Values estimated by a neural network (not first-principles results):

formula	space group	system	theory	remark	result
Pa-3 PdAs2(111) on F-43m BP(100)	-	-	ML-r²SCAN+rVV10 with HSE06 band edges	this method failed a lab check	electron barrier 1.29 eV
InGaAs (31.25% In)/InAlP (56.25% In) heterojunction, coherently strained to (001)-oriented InP	-	-	ML-HSE06 + SOC	this method failed a lab check	hole barrier from the first layer into the second 0.59 eV
PRu2V	Cmcm	-	ML-r²SCAN	-	bulk modulus 251 GPa
SnO(001) on Ge(111)	-	-	ML-r²SCAN+rVV10 with HSE06 band edges	-	valence offset (film less substrate) -0.22 eV
I4/mmm Na3PaF8(001) on R-3m Sb2Te3(0001)	-	-	ML-r²SCAN+rVV10	this method failed a lab check	work of separation 0.15 J/m²
AlInIr2	P4/mmm	-	ML-r²SCAN	-	plasma frequency 5.79 eV
AsFe	Pnma	(101) face	ML-r²SCAN	-	adsorption energy of S by r2SCAN -1.03 eV
Ca2Cd2Po3Se	C2	-	ML-HSE06	-	estimated band gap 1.63 eV
amorphous Sb19Te45Se33S3	-	-	ML-r²SCAN+rVV10	a learned potential made the glass	density 5.40 g/cm³
amorphous Al67K17Si16 oxide	-	-	ML-r²SCAN+rVV10	a learned potential made the glass	Young's modulus 85 GPa
F24Mn4PtZr3	P3	-	ML-r²SCAN+U	-	mean electron mass 28 m_e
CuKMoS4	I-4	-	ML-HSE06	-	electronic permittivity 5.24
Al0.4375Ga0.5625N/In0.25Al0.75N on GaN(10−10)	-	-	ML-HSE06 + SOC	this method failed a lab check	electron barrier from the first layer into the second -0.40 eV
AgCeMg	P-62m	(20-21) face	ML-r²SCAN	-	surface energy 0.95 J/m2
FRb	Fm-3m	-	ML-r²SCAN	-	electronic permittivity 2.02
amorphous 53.3Al2O3·33.3MgO·13.3P2O5	-	-	ML-r²SCAN	a learned potential made the glass	static dielectric constant 7.5
Ba2Br6Ge	P2_1/c	-	ML-r²SCAN+rVV10	-	mean electron mass 1.18 m_e
Ta2Ni on a GaN(0001) substrate	-	-	ML-r²SCAN	-	interface energy 0.82 J/m²
CNb3Zn	I-4m2	-	ML-r²SCAN	-	phonon-limited resistivity at 300 K 63 μΩ cm
Rb4BeGe2F14	R-3c	-	ML-r²SCAN	-	mean electron mass 0.66 m_e
C10H8O6Zn	C2/c	vacant Zn site	ML-DD-RSH-CAM	further charges may be stable	transition level above valence band (+1/0) 1.72 eV
BBiNaO11P3	Pnma	-	ML-r²SCAN+U	-	hole mass 4.8 m_e
Cu	Im-3	(100) face	ML-r²SCAN+rVV10	-	work function 4.64 eV
Ba2O4Y	I4/mmm	neutral vacant O site, oxygen chemical potential at its upper limit	ML-r²SCAN	-	defect formation energy -0.20 eV
Ir4Pd	I4/m	(110) surface	ML-r²SCAN	-	work function 4.88 eV
Ga3Ge2	P4/nmm	-	ML-r²SCAN+rVV10	-	shear modulus 31.0 GPa
TiO2(112) (I4_1/amd)/Cu2HgSiTe4(001) stack	-	-	ML-r²SCAN+rVV10	this method failed a lab check	work of separation 0.35 J/m²
YPb3 on a Si(111) substrate	-	-	ML-r²SCAN with HSE06 band edges	this method failed a lab check	electron barrier 0.30 eV
Ag3O3Sc	R-3c	-	ML-r²SCAN	-	static permittivity 15.9
Sb(0001) on ScPO4(100) (zircon structure)	-	-	ML-r²SCAN+rVV10 with HSE06 band edges	-	electron barrier 2.07 eV
a-Dy2Zr2O7 on top of Si3Ge	-	-	ML-r²SCAN with hybrid band edges	a learned potential made the glass; this method failed a lab check; 4f levels left out	electron barrier 1.75 eV
AgInCr2O8·2H2O	P-1	-	ML-HSE06	-	estimated band gap 2.80 eV